Compound, Space group, System, Functional, Remark, Result
SrNb2Te, R-3m, -, ML-r²SCAN, -, E_f -0.40 eV per atom
crystalline AlV on amorphous Al2O3, -, -, ML-r²SCAN, a learned potential made the glass, W_sep (unrelaxed) 1.97 J/m²
Cd2SnSiN4, Pmn21, -, ML-r²SCAN, -, estimated energy gap 0.74 eV
"In0.875Ga0.125As–In0.4375Al0.5625As heterointerface, strained to InP (001)", -, -, ML-HSE06 + SOC, this method failed a lab check, valence-band offset (first layer minus the second layer) 0.39 eV
magnesium zinc chloride (MgZnCl4), No. 14, -, ML-r²SCAN, -, E_f -1.77 eV per atom
Cu(IO3)2, P21/m, interstitial H, ML-r²SCAN with HSE06 band edges, further charges may be stable, E(1+/0) - E_VBM 2.29 eV
intermetallic Ta3Ag5, No. 65, -, ML-r²SCAN, -, estimated energy gap 0.00 eV
LaIn(PO4)2, No. 147, "(10-10) face, from the bulk band edges", ML-r²SCAN, -, ionisation energy 8.66 eV
Re3Si5, P-62m, (10-10) surface, ML-r²SCAN, -, workfunction 4.68 eV
niobium iron nickel oxide (Nb3FeNiO10), No. 2, at 300 kelvin, ML-r²SCAN+U, -, isotopically pure lattice thermal conductivity 5.9 W/m·K
amorphous Hf0.7Si0.3O2 on GaAs, -, -, ML-r²SCAN with hybrid band edges, a learned potential made the glass; this method failed a lab check, conduction-edge offset (insulator relative to the semiconductor) 2.51 eV
rubidium bismuth selenide (RbBiSe2), No. 166, -, ML-r²SCAN, -, estimated energy gap 1.54 eV
K2Y3O6(O2), P21/m, -, ML-r²SCAN0, without LO-TO splitting, ω_max(Γ) 1206 1/cm
lutetium bismuth oxide (LuBi3O6), No. 11, (101) face, ML-r²SCAN+rVV10, -, ionisation energy 4.97 eV
Al2GeTe, No. 164, -, ML-HSE06, -, optical permittivity ε_opt 9.2
BaPdIn2Sn, I4mm, (103) surface, an ML model of the study of adsorption in HSE06+D4 (starting from r²SCAN's structures), -, E_ads(S) from HSE06+D4 -1.40 eV